ML-r2SCAN+rVV10 with HSE06 band edges predicts that In at the Zn position (InZn) in ordered Hg₀.₅Zn₀.₅Se (space group Pna2₁, no. 33) (at the chemical potential limit most favorable to the defect) (remark: further charges may be stable) has an energy of defect formation with the Fermi level at the gap centre of -0.22 eV.

ML-r2SCAN with HSE06 band edges predicts that F on O's site in BaTa2O6 (space group C2/m) (in the growth that favours it most) (remark: further charges may be stable) has an energy of defect formation with the Fermi level at the gap centre of -0.82 eV.

ML-r2SCAN predicts that KLiIn2O4 (space group R-3m) has a K_0 of 100 GPa.

an ML model of a dielectric-dependent hybrid with spin–orbit coupling predicts that the Y₀.₅Bi₀.₅InO₃/PbZrO₃ interface grown on BiScO₃(001) (remark: this method failed a lab check) has a ΔE_v (Y₀.₅Bi₀.₅InO₃ relative to PbZrO₃) of -0.01 eV.

ML-r2SCAN gives the a-SiO₂/a-HfO₂ interface with Sr–Zr oxide interlayer (cation ratio 75:25) (remark: a learned potential made the glass; this method failed a lab check; the HfO2 is largely crystalline) a ΔVt of -0.946 V.

ML-r2SCAN with HSE06's shift predicts that Hf₀.₉Mg₀.₀₇Nb₀.₀₃O₁.₉₄₅ glass (remark: a learned potential made the glass; this method failed a lab check) has an estimated band gap energy by the Tauc method of 4.90 eV.

ML-r2SCAN+rVV10 with HSE06 band edges gives Ir₂P(111) (Fm3̄m) on CdSiAs₂(110) (I4̄2d) (remark: this method failed a lab check) a φ_Bn of 0.75 eV.

ML-r2SCAN predicts that the (212) surface of Zr5Fe4Cu (space group P4/mmm) has a workfunction of 3.65 eV.

ML-r2SCAN with HSE06 band edges gives N at the P position (NP) in K₃PO₃Se (space group P2₁/m, no. 11) (remark: further charges may be stable) a (-/0) thermodynamic transition level above the valence band edge of 3.00 eV.

ML-r2SCAN+rVV10 with HSE06 band edges gives the Te self-interstitial (Teᵢ) in ZnBeTe₂ (space group P4̄m2, no. 115) (at the chemical potential limit most favorable to the defect) (remark: further charges may be stable) an energy of defect formation with the Fermi level at the gap centre of 3.01 eV.

ML-r2SCAN gives Pd₁₄AgSn (space group P4/mmm, no. 123) a bare plasma frequency ω_pl of 4.49 eV.

ML-r2SCAN+U and HSE06 predicts that Cs2Fe3As2F14 (space group C2) has a high-frequency dielectric constant of 2.24.

ML-r2SCAN+rVV10 predicts that a (112̄0)-oriented surface of Al₅Sn₁₀O₃ (space group P3m1, no. 156) has a γ_surf of 0.77 J m-2.

ML-r2SCAN with HSE06 band edges gives a vacant W site (VW) in WMoO₃ (space group R3̄, no. 148) (remark: further charges may be stable) a (-/0) thermodynamic transition level above the valence band edge of 1.17 eV.

ML-r2SCAN predicts that the a-SiO₂/a-HfO₂ interface with Th–Te oxide interlayer (cation ratio 75:25) (remark: a learned potential made the glass; this method failed a lab check; the HfO2 is largely crystalline) has a ΔVt of -0.497 V.

ML-r2SCAN predicts that Al₀.₈₄Mg₀.₁₆O₁.₄₂ glass (remark: a learned potential made the glass) has a dielectric constant κ (static) of 8.6.